{"compound": "LuNbO4", "space_group": "I41/a", "system": "F on O's site, in the growth that favours it most", "method": "ML-r²SCAN with HSE06 band edges", "remark": "further charges may be stable", "midgap formation energy [eV]": -0.39}